At the ML-HSE06 + spin-orbit coupling level, Hg0.5625Cd0.4375Te/CdSe0.5625Te0.4375 on CdTe(001) (remark: this method failed a lab check) shows a ΔE$_{c}$ (CdSe$_{0.5625}$Te$_{0.4375}$ relative to Hg$_{0.5625}$Cd$_{0.4375}$Te) of 0.30 eV. According to ML-HSE06 + spin-orbit coupling, In$_{x}$Ga$_{1-x}$N (x = 0.25)/Al$_{x}$Ga$_{1-x}$N (x = 0.625) grown on GaN(10−10) (remark: this method failed a lab check) has a ΔE$_{c}$ (Al$_{0.625}$Ga$_{0.375}$N relative to In$_{0.25}$Ga$_{0.75}$N) of 1.23 eV. At the ML-HSE06 + spin-orbit coupling level, ZnS$_{1-x}$Te$_{x}$ (x = 0.8125)/In$_{x}$Ga$_{1-x}$As (x = 0.8125) grown on AlAs(001) (remark: this method failed a lab check) shows a ΔE$_{c}$ (In$_{0.8125}$Ga$_{0.1875}$As relative to ZnS$_{0.1875}$Te$_{0.8125}$) of -1.17 eV. At the ML-HSE06 + spin-orbit coupling level, AlAs0.9375P0.0625/AlAs0.6875P0.3125 on GaAs(001) (remark: this method failed a lab check) shows a ΔE$_{c}$ (AlAs$_{0.6875}$P$_{0.3125}$ relative to AlAs$_{0.9375}$P$_{0.0625}$) of -0.13 eV. According to ML-HSE06 + spin-orbit coupling, zinc sulfide/GaAs$_{1-x}$P$_{x}$ (x = 0.1875) grown on GaAs(001) (remark: this method failed a lab check) has a ΔE$_{c}$ (GaAs$_{0.8125}$P$_{0.1875}$ relative to ZnS) of -0.03 eV. At the ML-HSE06 + spin-orbit coupling level, InAs0.125P0.875/In0.875Al0.125As0.5625P0.4375 on InP(001) (remark: this method failed a lab check) shows a ΔE$_{c}$ (In$_{0.875}$Al$_{0.125}$As$_{0.5625}$P$_{0.4375}$ relative to InAs$_{0.125}$P$_{0.875}$) of -0.04 eV. According to ML-HSE06 + spin-orbit coupling, In0.375Ga0.625As0.3125Sb0.6875/In0.375Al0.625As0.875Sb0.125 on InP(001) (remark: this method failed a lab check) has a ΔE$_{c}$ (In$_{0.375}$Al$_{0.625}$As$_{0.875}$Sb$_{0.125}$ relative to In$_{0.375}$Ga$_{0.625}$As$_{0.3125}$Sb$_{0.6875}$) of 0.21 eV. According to ML-HSE06 + spin-orbit coupling, Zn$_{x}$Cd$_{1-x}$Se (x = 0.6875)/aluminum arsenide grown on Al$_{0.9375}$Ga$_{0.0625}$As(001) (remark: this method failed a lab check) has a ΔE$_{c}$ (AlAs relative to Zn$_{0.6875}$Cd$_{0.3125}$Se) of 0.46 eV. According to ML-HSE06 + spin-orbit coupling, Al0.125Ga0.875As0.8125P0.1875/Sn on GaAs(001) (remark: this method failed a lab check) has a ΔE$_{c}$ (Sn relative to Al$_{0.125}$Ga$_{0.875}$As$_{0.8125}$P$_{0.1875}$) of -0.22 eV. At the ML-HSE06 + spin-orbit coupling level, In$_{x}$Ga$_{1-x}$As (x = 0.0625)/Hg$_{0.375}$Zn$_{0.1875}$Cd$_{0.3125}$Mg$_{0.125}$Se grown on InP(001) (remark: this method failed a lab check) shows a ΔE$_{c}$ (Hg$_{0.375}$Zn$_{0.1875}$Cd$_{0.3125}$Mg$_{0.125}$Se relative to In$_{0.0625}$Ga$_{0.9375}$As) of -0.39 eV. At the ML-HSE06 + spin-orbit coupling level, Al$_{x}$Ga$_{1-x}$Sb (x = 0.1875)/Al$_{x}$Ga$_{1-x}$P (x = 0.875) grown on InP$_{0.625}$Sb$_{0.375}$(001) (remark: this method failed a lab check) shows a ΔE$_{c}$ (Al$_{0.875}$Ga$_{0.125}$P relative to Al$_{0.1875}$Ga$_{0.8125}$Sb) of -0.67 eV. According to ML-HSE06 + spin-orbit coupling, Cd$_{0.625}$Mg$_{0.375}$S$_{0.5}$Se$_{0.5}$/Zn$_{x}$Cd$_{1-x}$Se (x = 0.4375) grown on ZnTe(001) (remark: this method failed a lab check) has a ΔE$_{c}$ (Zn$_{0.4375}$Cd$_{0.5625}$Se relative to Cd$_{0.625}$Mg$_{0.375}$S$_{0.5}$Se$_{0.5}$) of -0.23 eV. According to ML-HSE06 + spin-orbit coupling, Hg$_{x}$Mg$_{1-x}$Se (x = 0.3125)/In$_{x}$Ga$_{1-x}$As (x = 0.625) grown on InP(001) (remark: this method failed a lab check) has a ΔE$_{c}$ (In$_{0.625}$Ga$_{0.375}$As relative to Hg$_{0.3125}$Mg$_{0.6875}$Se) of -0.34 eV. At the ML-HSE06 + spin-orbit coupling level, In$_{x}$Ga$_{1-x}$As (x = 0.0625)/indium phosphide grown on InP(001) (remark: this method failed a lab check) shows a ΔE$_{c}$ (InP relative to In$_{0.0625}$Ga$_{0.9375}$As) of 0.16 eV. At the ML-HSE06 + spin-orbit coupling level, InAs$_{1-x}$P$_{x}$ (x = 0.75)/InAs$_{1-x}$P$_{x}$ (x = 0.6875) grown on GaSb(001) (remark: this method failed a lab check) shows a ΔE$_{c}$ (InAs$_{0.3125}$P$_{0.6875}$ relative to InAs$_{0.25}$P$_{0.75}$) of -0.03 eV. According to ML-HSE06 + spin-orbit coupling, In$_{x}$Ga$_{1-x}$P (x = 0.125)/GaP$_{1-x}$Sb$_{x}$ (x = 0.125) grown on GaAs(001) (remark: this method failed a lab check) has a ΔE$_{c}$ (GaP$_{0.875}$Sb$_{0.125}$ relative to In$_{0.125}$Ga$_{0.875}$P) of -0.01 eV. At the ML-HSE06 + spin-orbit coupling level, In0.5625Al0.4375As0.3125P0.6875/Al0.9375Ga0.0625As0.8125Sb0.1875 on InP(001) (remark: this method failed a lab check) shows a ΔE$_{c}$ (Al$_{0.9375}$Ga$_{0.0625}$As$_{0.8125}$Sb$_{0.1875}$ relative to In$_{0.5625}$Al$_{0.4375}$As$_{0.3125}$P$_{0.6875}$) of -0.02 eV. According to ML-HSE06 + spin-orbit coupling, AlAs$_{1-x}$P$_{x}$ (x = 0.25)/In$_{0.5625}$Ga$_{0.4375}$As$_{0.875}$Sb$_{0.125}$ grown on InAs(110) (remark: this method failed a lab check) has a ΔE$_{c}$ (In$_{0.5625}$Ga$_{0.4375}$As$_{0.875}$Sb$_{0.125}$ relative to AlAs$_{0.75}$P$_{0.25}$) of -0.62 eV. At the ML-HSE06 + spin-orbit coupling level, In$_{x}$Ga$_{1-x}$As (x = 0.8125)/In$_{0.25}$Ga$_{0.75}$As$_{0.3125}$Sb$_{0.6875}$ grown on InAs(001) (remark: this method failed a lab check) shows a ΔE$_{c}$ (In$_{0.25}$Ga$_{0.75}$As$_{0.3125}$Sb$_{0.6875}$ relative to In$_{0.8125}$Ga$_{0.1875}$As) of 0.50 eV. According to ML-HSE06 + spin-orbit coupling, In$_{x}$Ga$_{1-x}$As (x = 0.75)/Al$_{0.375}$Ga$_{0.625}$As$_{0.8125}$Sb$_{0.1875}$ grown on AlAs$_{0.875}$Sb$_{0.125}$(110) (remark: this method failed a lab check) has a ΔE$_{c}$ (Al$_{0.375}$Ga$_{0.625}$As$_{0.8125}$Sb$_{0.1875}$ relative to In$_{0.75}$Ga$_{0.25}$As) of 0.74 eV. At the ML-HSE06 + spin-orbit coupling level, Al$_{x}$Ga$_{1-x}$As (x = 0.3125)/In$_{0.3125}$Al$_{0.6875}$As$_{0.6875}$P$_{0.3125}$ grown on GaP$_{0.3125}$Sb$_{0.6875}$(001) (remark: this method failed a lab check) shows a ΔE$_{c}$ (In$_{0.3125}$Al$_{0.6875}$As$_{0.6875}$P$_{0.3125}$ relative to Al$_{0.3125}$Ga$_{0.6875}$As) of 0.24 eV. At the ML-HSE06 + spin-orbit coupling level, In$_{x}$Ga$_{1-x}$N (x = 0.25)/In$_{0.25}$Al$_{0.125}$Ga$_{0.625}$N grown on Al$_{0.1875}$Ga$_{0.8125}$N(10−10) (remark: this method failed a lab check) shows a ΔE$_{c}$ (In$_{0.25}$Al$_{0.125}$Ga$_{0.625}$N relative to In$_{0.25}$Ga$_{0.75}$N) of 0.14 eV. According to ML-HSE06 + spin-orbit coupling, Al$_{0.1875}$Ga$_{0.8125}$As$_{0.1875}$P$_{0.8125}$/aluminum phosphide grown on AlP(001) (remark: this method failed a lab check) has a ΔE$_{c}$ (AlP relative to Al$_{0.1875}$Ga$_{0.8125}$As$_{0.1875}$P$_{0.8125}$) of -0.50 eV. At the ML-HSE06 + spin-orbit coupling level, InAs/Hg0.6875Mg0.3125S0.6875Se0.3125 on In0.045Ga0.955As(110) (remark: this method failed a lab check) shows a ΔE$_{c}$ (Hg$_{0.6875}$Mg$_{0.3125}$S$_{0.6875}$Se$_{0.3125}$ relative to InAs) of -0.27 eV. At the ML-HSE06 + spin-orbit coupling level, indium arsenide/In$_{0.3125}$Al$_{0.6875}$As$_{0.5625}$Sb$_{0.4375}$ grown on MgSe(001) (remark: this method failed a lab check) shows a ΔE$_{c}$ (In$_{0.3125}$Al$_{0.6875}$As$_{0.5625}$Sb$_{0.4375}$ relative to InAs) of 1.15 eV. At the ML-HSE06 + spin-orbit coupling level, InAs/CdS0.375Se0.0625Te0.5625 on In0.625Al0.375As(001) (remark: this method failed a lab check) shows a ΔE$_{c}$ (CdS$_{0.375}$Se$_{0.0625}$Te$_{0.5625}$ relative to InAs) of 0.52 eV. At the ML-HSE06 + spin-orbit coupling level, Zn$_{x}$Mg$_{1-x}$S (x = 0.5625)/Zn$_{x}$Cd$_{1-x}$S (x = 0.3125) grown on Cd$_{0.3125}$Mg$_{0.6875}$S(001) (remark: this method failed a lab check) shows a ΔE$_{c}$ (Zn$_{0.3125}$Cd$_{0.6875}$S relative to Zn$_{0.5625}$Mg$_{0.4375}$S) of -0.91 eV. According to ML-HSE06 + spin-orbit coupling, InAs/Zn0.625Mg0.375S on GaAs(001) (remark: this method failed a lab check) has a ΔE$_{c}$ (Zn$_{0.625}$Mg$_{0.375}$S relative to InAs) of 1.03 eV. According to ML-HSE06 + spin-orbit coupling, In$_{0.1875}$Al$_{0.0625}$Ga$_{0.75}$As/GaP$_{1-x}$Sb$_{x}$ (x = 0.1875) grown on GaAs(001) (remark: this method failed a lab check) has a ΔE$_{c}$ (GaP$_{0.8125}$Sb$_{0.1875}$ relative to In$_{0.1875}$Al$_{0.0625}$Ga$_{0.75}$As) of 0.32 eV. At the ML-HSE06 + spin-orbit coupling level, Zn$_{x}$Cd$_{1-x}$Se (x = 0.5625)/In$_{x}$Al$_{1-x}$As (x = 0.875) grown on GaAs$_{0.25}$Sb$_{0.75}$(110) (remark: this method failed a lab check) shows a ΔE$_{c}$ (In$_{0.875}$Al$_{0.125}$As relative to Zn$_{0.5625}$Cd$_{0.4375}$Se) of -0.17 eV. At the ML-HSE06 + spin-orbit coupling level, InAs$_{1-x}$Sb$_{x}$ (x = 0.0625)/In$_{x}$Al$_{1-x}$As (x = 0.8125) grown on InAs$_{0.9375}$Sb$_{0.0625}$(001) (remark: this method failed a lab check) shows a ΔE$_{c}$ (In$_{0.8125}$Al$_{0.1875}$As relative to InAs$_{0.9375}$Sb$_{0.0625}$) of 0.25 eV. At the ML-HSE06 + spin-orbit coupling level, Al$_{0.5625}$Ga$_{0.4375}$As$_{0.4375}$Sb$_{0.5625}$/AlAs$_{1-x}$Sb$_{x}$ (x = 0.5) grown on GaSb(001) (remark: this method failed a lab check) shows a ΔE$_{c}$ (AlAs$_{0.5}$Sb$_{0.5}$ relative to Al$_{0.5625}$Ga$_{0.4375}$As$_{0.4375}$Sb$_{0.5625}$) of -0.02 eV.